Neural-network predictions for possibly hypothetical materials (not calculations).

With ML-HSE06 with spin–orbit coupling, we obtain for the junction between Hg0.6875Mg0.3125Te and Hg0.5625Mg0.4375Te, coherently strained to (001)-oriented Hg0.625Zn0.375Te (remark: this method failed a lab check) a conduction band offset of Hg0.5625Mg0.4375Te with respect to Hg0.6875Mg0.3125Te of 0.27 eV.

Calculations on CsAuBr6 (space group No. 2) with ML-r²SCAN and r²SCAN+rVV10 yield an εs of 6.7.

Calculations on uranyl metavanadate (space group No. 62) with ML-r²SCAN yield a bulk elastic modulus of 31.2 GPa.

With ML-r²SCAN+rVV10 with HSE06 band edges, we obtain for H on O's site in Bi3O2S3 (space group I4/mmm) (remark: further charges may be stable) a transition level ε(0/+1) measured from the VBM of 0.79 eV.